Estimates, from a fitted model

Each compound, then its ML-estimated band gap [eV]
Fd-3m Cu₀.₂₃Ag₀.₇₇In₅S₈ | 1.55
Bi1.13Sb0.87Se2.73S0.27 | 0.84
LiY₀.₀₄La₀.₉₆SiS₄ | 3.73
Mg₀.₅Ni₀.₅PtF₆ | 3.02
LiNi3Sn2O6 | 2.16
Al₃HoC₃ | 1.20
ZnSe₃I | 2.02
Ga1.8Cu0.16S2.84 | 2.59
ZnScRbSe₃ | 2.04
CaCu₃V₃.₈₁Fe₀.₁₉S₁₂ | 0.24
Tl₃MnCl₅ | 3.77
C3H5O3Br0.05N8.95 | 3.28
Ba₃V₁.₉₇P₀.₀₃S₄O₁₆ | 2.57
SnSiTe₃ | 0.73
FeO₇RuY₂ | 1.10
NaHoTe2 | 2.19
ZrBa₄As₄ | 0.89
Cu₂Ba₂Te₂As₂O₁₃ | 2.84
P6₃ CoGaSb₃S₇ | 1.16
Sn₀.₉₅In₀.₀₃₈₄Bi₀.₀₀₁₆Ga₀.₀₄Te | 0.29
TiFeSbO₆ | 2.21
GaBi₀.₃Sb₀.₇ | 0.26
C2/c CdBa₂S₇Si₂ | 3.63
Sr₃Ta₂As₄S₁₆ | 2.00
Sr0.4Ba0.6AlSiH | 0.64
CdNaP | 1.07
Sr₃In₂Sb₄O₁₆ | 3.64
BaYAgS3 | 2.61
ZnFe1.5Ga0.5O4 | 2.01
Al₀.₃₆In₀.₆₄As | 1.23
Ti₃Cs₄Se₉ | 1.12
AlNdTeSe₆ | 1.34